the (0 0 1) Ba₂Nd₂NiHgTe₆ surface (C2, no. 5) was studied in ML-r2SCAN (remark: 4f levels left out), where its ionization potential (IP) equals 4.6 eV.

Within ML-r2SCAN+rVV10, the (0 1 0) Cd₂ZnSe₃ surface (Cc, no. 9) is found to have an ionization potential (IP) of 6.0 eV.

Within ML-r2SCAN, the (1 1 1) NaCa₂Lu₂AsS₄ surface (C2/m, no. 12) is found to have an ionization potential (IP) of 4.1 eV.

the (1 1 2) C₆H₁₂O₈·H₂O surface (P1̄, no. 2) was studied in ML-r2SCAN, where its ionization potential (IP) equals 6.5 eV.

the (0 1 0) SrPt(SO₄)₂ surface (C2/m, no. 12) was studied in ML-r2SCAN, where its ionization potential (IP) equals 6.6 eV.

the (0 2 1) Gd₇TmGa₈O₂₄ surface (Cm, no. 8) was studied in ML-r2SCAN (remark: 4f levels left out), where its ionization potential (IP) equals 6.4 eV.

the (0 1 0) ordered Cs₁.₅K₀.₅ReN₃ surface (P2₁/c, no. 14) was studied in ML-r2SCAN, where its ionization potential (IP) equals 3.1 eV.

Within ML-r2SCAN+U, the (10-2) surface of Li2NiMn(VO4)2 (P21/m) is found to have an ionization potential (IP) of 5.5 eV.

Within ML-r2SCAN, the (0 0 1) Cs₃BiO₄ surface (P1̄, no. 2) is found to have an ionization potential (IP) of 3.7 eV.

Within ML-r2SCAN, the (0 0 1) AgScW₂O₈ surface (C2/c, no. 15) is found to have an ionization potential (IP) of 6.7 eV.

The (101) surface of BaAu2Te2 (Pnma) was studied in ML-r2SCAN+rVV10, where its ionization potential (IP) equals 4.3 eV.

the (0 1 3) BeNiHfS₄ surface (Pnma, no. 62) was studied in ML-r2SCAN, where its ionization potential (IP) equals 5.9 eV.

Within ML-r2SCAN, the (0 1 0) K₅Ta₂P₃O₁₀F₁₀ surface (Cm, no. 8) is found to have an ionization potential (IP) of 6.3 eV.

the (0 1 0) CaTi₂O₅ surface (Cmcm, no. 63) was studied in ML-r2SCAN, where its ionization potential (IP) equals 6.6 eV.

Within ML-r2SCAN, the (100) surface of Nd8O9S3 (P21/m) (remark: 4f levels left out) is found to have an ionization potential (IP) of 5.3 eV.

the (0 1 0) KRbNaTaSe₄ surface (C2/c, no. 15) was studied in ML-r2SCAN+rVV10, where its ionization potential (IP) equals 4.8 eV.

the (101̄0) Lu₂CSe surface (P6₃/mmc, no. 194) was studied in ML-r2SCAN+rVV10, where its ionization potential (IP) equals 4.3 eV.

the (2 1 0) KSrBi surface (Pnma, no. 62) was studied in ML-r2SCAN+rVV10, where its ionization potential (IP) equals 3.4 eV.

the (3 0 2̄) Rb₃NpF₆ surface (P2₁/c, no. 14) was studied in ML-r2SCAN+rVV10, where its ionization potential (IP) equals 2.2 eV.

Within ML-r2SCAN, the (102) surface of Rb2CaGeO4 (I-4) is found to have an ionization potential (IP) of 3.8 eV.

The (010) surface of PbAl2Si2O8 (C2/c) was studied in ML-r2SCAN, where its ionization potential (IP) equals 6.9 eV.

Within ML-r2SCAN+rVV10, the (0001) KTaO₃ surface (R3̄, no. 148) is found to have an ionization potential (IP) of 4.1 eV.

Within ML-r2SCAN, the (1 1 1) As₄S₆ surface (Fd3̄m, no. 227) is found to have an ionization potential (IP) of 6.1 eV.

the (0 0 1) BiVReO₆ surface (P1̄, no. 2) was studied in ML-r2SCAN, where its ionization potential (IP) equals 3.6 eV.

Within ML-r2SCAN, the (1 0 0) Rb₃Bi₂AsV₂O₁₂ surface (C2/c, no. 15) is found to have an ionization potential (IP) of 5.1 eV.

Within ML-r2SCAN, the (1 0 0) ZrTi₂Pt₄Sb₄ surface (I4̄2m, no. 121) is found to have an ionization potential (IP) of 4.3 eV.

Within ML-r2SCAN+rVV10, the (0001) Na₂S surface (P3̄m1, no. 164) is found to have an ionization potential (IP) of 3.7 eV.

Within ML-r2SCAN+U, the (0 0 1) Sr₂Cu₂F₁₀·H₂O surface (Cmce, no. 64) is found to have an ionization potential (IP) of 8.0 eV.

the (1 1 0) Sr₂Pa₂O₇ surface (Fd3̄m, no. 227) was studied in ML-r2SCAN+rVV10, where its ionization potential (IP) equals 4.1 eV.

The (100) surface of LiInSnSe4 (I-4) was studied in ML-r2SCAN+rVV10, where its ionization potential (IP) equals 6.2 eV.

The (0 1 0) face of TaO(PO₄) (Pnma, no. 62) was studied in ML-r2SCAN, where its ionization potential (IP) equals 8.5 eV.

Within ML-r2SCAN, the (011̄2) CaZnCdO₃ surface (P3̄m1, no. 164) is found to have an ionization potential (IP) of 4.8 eV.